In(101)/corundum-structured Al2O3(11−20) was studied in ML-r2SCAN+rVV10 with HSE06 band edges, where its electron barrier equals 2.76 eV.
Within ML-r2SCAN+rVV10 with HSE06 band edges, Re(0001) on LiNbO3(11−20) (lithium niobate structure) is found to have an electron barrier of 1.09 eV.